Estimates for ideal, clean interfaces

Q: What does ML-r2SCAN+rVV10 give for the Ta<sub>3</sub>B<sub>2</sub>(111)/Sc<sub>2</sub>Te<sub>3</sub>(001) interface (remark: this method failed a lab check: work of separation)?
A: The work of separation is 1.67 J/m².

Task: estimate the ML-r2SCAN+rVV10 result for the FePt(001)/cubic LaAlO<sub>3</sub>(110) interface (remark: this method failed a lab check: work of separation).
Answer: work of separation 1.85 J/m²